At the ML-r²SCAN level, Al3Zr in contact with ZrO2 (remark: a learned potential made the glass; this method failed a lab check) shows an effective work function of 3.69 eV.